None of the values below was calculated or measured; each is a machine-learned estimate of what the named method would yield. Some random noise has been added.

In the case of one W atom in an interstitial position located at the Si(111)/V3B2 boundary (remark: an idealized interface), the interface segregation energy from estimated r2SCAN is about -3.2 eV.
For a substitutional C atom at the junction of PtAl2 and Ge(001) (remark: an idealized interface), estimated r2SCAN gives the dopant segregation energy (positive if the dopant prefers the semiconductor interior to every interface site) as -0.3 eV.
Turning to one Pd atom in an interstitial position at the buried interface of TaPd3-covered Ge(001) (remark: an idealized interface), the estimated r2SCAN bulk-to-interface segregation energy amounts to about -1.5 eV.
Here the dopant segregation energy for one Au atom in an interstitial position in the interfacial region of Ca5Ge3/Si(001) (remark: an idealized interface) is given by estimated r2SCAN as -2.48 eV.
According to estimated r2SCAN, the segregation energy for a single As atom replacing Si at the plane of contact between PdGa5 and Si(001) (remark: an idealized interface) equals -0.6 eV.
Based on estimated r2SCAN, the interface segregation energy for an interface between VIr and Si(001) containing the N_Si substitutional defect (remark: an idealized interface) is estimated at about -3.54 eV.
For O at an interstitial site at the interface of Si(001) with an overlayer of Sr (fcc) (remark: an idealized interface), the best-site segregation energy (interface minus semiconductor interior) expected from estimated r2SCAN is -2.7 eV.
Checked the estimated r2SCAN bulk-to-interface segregation energy for the Bi/Ge(001) heterointerface hosting one N atom in an interstitial position (remark: an idealized interface) and got -1.8 eV.
Based on estimated r2SCAN, the best-site segregation energy for V5Si3 on SiGe(110) with B at an interstitial site at the interface (remark: an idealized interface) is estimated at -3.5 eV.
Estimated r2SCAN predicts the interface segregation energy (referenced to the dopant inside the semiconductor, negative if the best interface site attracts it) for the Hf5Si3/SiGe(110) interface with substitutional As on the Si site (remark: an idealized interface) to be about -1.40 eV.
Applied to a single P atom replacing Si at the plane of contact between RhSi and SiGe(110) (remark: an idealized interface), estimated r2SCAN gives the dopant segregation energy as -1.0 eV.
